Surrogate-model predictions

formula	symmetry	system	theory	remark	result
CuAu-I ordered InGaAs2	P-4m2	complex formed by a Sb-for-In substitution and a Si-for-Ga substitution, an ordered alloy	ML-predicted HSE06	shallow levels aren't counted	transition level above valence band (+3/+1) 0.57 eV
Cu2O	Pn-3m	La migration by the interstitial mechanism, cuprite, charge +3	estimated r2SCAN	-	migration barrier 0.96 eV
GaP	F-43m	diffusion of interstitial N, zinc-blende, singly negative	ML-r2SCAN	-	migration barrier 1.45 eV
monoclinic HfO2	P21/c	complex formed by an interstitial Cu atom and an interstitial Li atom	estimated HSE06	-	binding energy (positive if they attract) (Cu_i(+2) + Li_i(+1) → Cu_i–Li_i(+3)) -0.28 eV
C-type Sc2O3	-	complex formed by a F-for-O substitution and a Ti-for-Sc substitution	ML-estimated HSE06	-	binding energy (positive if they attract) (F_O(-1) + Ti_Sc(-1) → F_O–Ti_Sc(-2)) 0.07 eV
tetragonal SrTiO3	I4/mcm	complex formed by an Ag-for-Sr substitution and an interstitial Co atom	surrogate HSE06	shallow levels aren't counted	transition level above valence band (+1/0) 2.24 eV
rhombohedral LaAlO3	R-3c	complex formed by an interstitial F atom and an interstitial Ni atom	estimated HSE06	-	binding energy (positive if they attract) (F_i(-1) + Ni_i(+2) → F_i–Ni_i(+1)) 0.81 eV
beta-Ga2O3	C2/m	Al on Ga's site next to Ni on Ga's site	surrogate HSE06	shallow levels aren't counted	transition level above valence band (0/-1) 1.53 eV
InGaZnO4	P2/m	complex formed by a Mg-for-Zn substitution and a Ta-for-In substitution, an ordered alloy	surrogate HSE06	-	binding energy (positive if they attract) (between neutral defects) 0.06 eV
ZrO2	P42/nmc	diffusion of interstitial S, tetragonal, doubly positive	ML-estimated r2SCAN	-	migration barrier 1.51 eV
bixbyite In2O3	Ia-3	complex formed by an Al-for-In substitution and a S-for-O substitution	surrogate HSE06	shallow levels aren't counted	transition level above valence band (+4/+2) 1.01 eV
wurtzite GaN	-	complex formed by an As-for-N substitution and a Mo-for-Ga substitution	surrogate HSE06	-	binding energy (positive if they attract) (As_N(0) + Mo_Ga(+3) → As_N–Mo_Ga(+3)) 0.36 eV
α-quartz SiO2	P3221	Ga on Si's site next to Na on Si's site	surrogate HSE06	shallow levels aren't counted	transition level above valence band (0/-1) 2.21 eV
ZnO	P63mc	diffusion of interstitial Mo, wurtzite, triply positive	ML-predicted r2SCAN	-	migration barrier 1.21 eV
NiSi	Pnma	Be–vacancy pair moving on the Si sublattice, orthorhombic	ML-predicted r2SCAN	-	migration barrier 1.18 eV
cubic Y2O3	Ia-3	complex formed by a Zn-for-Y substitution and an interstitial Na atom	ML-HSE06	-	binding energy (positive if they attract) (Fermi level at the conduction band's bottom) 1.31 eV
2H-MoS2	P63/mmc	complex formed by a F-for-S substitution and a Si-for-S substitution	ML-estimated HSE06	shallow levels aren't counted	transition level above valence band (+1/0) 0.24 eV
diamond cubic Si	-	complex formed by an interstitial Mn atom and the Si self-interstitial	estimated HSE06	-	binding energy (positive if they attract) (Mn_i(0) + Si_i(0) → Mn_i–Si_i(0)) 2.36 eV
cubic BAs	F-43m	complex formed by a F-for-As substitution and a Zn-for-B substitution	estimated HSE06	shallow levels aren't counted	transition level above valence band (+1/0) 0.83 eV
Si2N2O	Cmc21	diffusion of interstitial Mn, orthorhombic, doubly positive	ML-r2SCAN	-	migration barrier 0.42 eV
4H-SiC	-	complex formed by an O-for-C substitution and a Ti-for-C substitution	surrogate HSE06	shallow levels aren't counted	transition level above valence band (+1/0) 2 eV
2H-WSe2	P63/mmc	interstitial H next to interstitial Li	surrogate HSE06	-	binding energy (positive if they attract) (between neutral defects) 0.28 eV
c-BN	-	complex formed by a Fe-for-B substitution and a Ga-for-N substitution	surrogate HSE06	-	binding energy (positive if they attract) (Fe_B(+1) + Ga_N(+1) → Fe_B–Ga_N(+2)) 2.36 eV
2H-AlN	-	complex formed by a Si-for-Al substitution and the Al self-interstitial	ML-predicted HSE06	-	binding energy (positive if they attract) (Si_Al(+1) + Al_i(-1) → Si_Al–Al_i(0)) 2.07 eV
C	Fd-3m	Fe migration by the interstitial mechanism, diamond-cubic, charge +1	ML-r2SCAN	-	migration barrier 1.29 eV
α-Al2O3	R-3c	complex formed by a Sr-for-Al substitution and an interstitial Na atom	ML-HSE06	shallow levels aren't counted	transition level above valence band (+1/0) 0.89 eV
zinc-blende ZnS	F-43m	complex formed by an interstitial Mn atom and the S self-interstitial	ML-HSE06	-	binding energy (positive if they attract) (Mn_i(+2) + S_i(0) → Mn_i–S_i(+2)) 0.79 eV
zircon (ZrSiO4)	-	complex formed by a Te-for-O substitution and a vacant Si site	estimated HSE06	-	binding energy (positive if they attract) (Te_O(0) + v_Si(-1) → Te_O–v_Si(-1)) 5.23 eV
HfZrO4	Pc	complex formed by an Y-for-Hf substitution and a vacant Hf site, an ordered alloy	ML-HSE06	shallow levels aren't counted	transition level above valence band (+1/0) 0.74 eV
W	Im-3m	As migration by the vacancy mechanism, bcc, on W's site, paired with a vacancy of W	estimated r2SCAN	-	migration barrier 2.12 eV
zinc-blende GaAs	F-43m	complex formed by an Ag-for-Ga substitution and a Mg-for-Ga substitution	ML-predicted HSE06	-	binding energy (positive if they attract) (Fermi level at the conduction band's bottom) -0.55 eV
tetragonal rutile SnO2	-	complex formed by a Ca-for-Sn substitution and a Fe-for-Sn substitution	estimated HSE06	-	binding energy (positive if they attract) (between neutral defects) 1.41 eV